Estimates, from a fitted model

# ML-estimated Poisson's ratio; ML-estimated ΔH_f [eV/atom]; ML-estimated Debye temperature [kelvin]
Ce3Fe5O12: 0.31, -2.57, 452
Ba0.42Ni4Sb10.1Sn1.9: 0.27, -0.25, 254
EuBaAuN: 0.30, -0.85, 182
Ag2Te0.95O0.05: 0.39, -0.12, 147
GaO2 [Fm-3m, no. 225]: 0.31, -1.60, 547
CoGe0.05Sn0.95Zr: 0.28, -0.56, 357
TeAlV: 0.21, -0.41, 272
H1.96F0.04: 0.28, 0.00, 141